Machine-learning estimates, not calculations

| formula | theory | remark | work of separation W_sep [J m⁻²] |
|---|---|---|---|
| CrB-type TaB (010) grown on trigonal Ni₂In₃ (101̄0) | ML-estimated r2SCAN+rVV10 | - | 4.4 |
| R-3m Bi(0001) on R-3 TiNb3O6(10-11) | ML-estimated r2SCAN+rVV10 | this method failed a lab check: work of separation | 0.47 |